Surrogate-model predictions

According to ML-predicted hybrid DFT (HSE06), Mo diffusing interstitially in tungsten disulphide (WS$_{2}$) (P6$_{3}$/mmc) (bulk 2H, 3+ charge state) has a migration barrier of 1.6 eV.

At the ML-predicted hybrid DFT (HSE06) level, a substitutional Au dopant next to a substitutional Pd dopant in silicon (Si) shows a binding energy (positive if they attract) (between neutral defects) of 1.51 eV.